Crystal & Space group & Theory & ΔH_f [eV per atom] \\
\hline
hexagonal Al4Pd5 & P63/mcm & ML-r2SCAN & -0.82 \\